Calculated results with some random noise added

compound; space group; system; functional; remark; result
orthorhombic hafnium(IV) oxide; Pca21, No. 29; Sr dopant on a Hf site; approximate HSE06; the host may rearrange around Sr_Hf(+1); transition level above valence band (+1/0) 1.04 eV
zinc telluride; -; Al dopant on a Zn site complexed with an Al dopant on a Zn site; approximate HSE06; -; transition level above valence band (+2/0) 1.4 eV
cuprite red copper oxide; -; H interstitial defect; approximate HSE06; -; transition level above valence band (+1/0) 0.2 eV
indium monophosphide; -; Sn dopant on an In site complexed with a P antisite on the In site; approximate HSE06; -; binding energy (positive if they attract) (P_In(+2) + Sn_In(+1) → P_In–Sn_In(+3)) -0.2 eV
orthorhombic disilicon dinitride oxide; -; vanadium interstitial migration, q=+2, unpaired electrons: 3; approximate r2SCAN; -; migration barrier (along [0 0 1]) 0.68 eV
2H-moly disulfide; -; Se dopant on a S site complexed with a N dopant on a S site; approximate HSE06; N_S–Se_S(-1) has its parts in two layers; binding energy (positive if they attract) (N_S(-1) + Se_S(0) → N_S–Se_S(-1)) 0.15 eV
elemental silicon; -; Mn interstitial defect complexed with an Au substitutional; approximate HSE06; -; binding energy (positive if they attract) (between neutral defects) 1.33 eV
monoclinic hafnium zirconate; Pc, No. 7; Si dopant on a Hf site complexed with a Ga dopant on a Hf site, an ordered alloy; approximate HSE06; the host may rearrange around Ga_Hf–Si_Hf(+1); binding energy (positive if they attract) (Ga_Hf(0) + Si_Hf(+1) → Ga_Hf–Si_Hf(+1)) 0.61 eV